{"compound": "CuAsTiO₄", "space_group": "P2₁/m", "method": "ML-r2SCAN+U", "estimated band gap [eV]": 1.17}